rubidium plutonium telluride (RbPuTe2) (R-3m) was studied in ML-r2SCAN+rVV10, where its hole mass equals 0.80 m_e.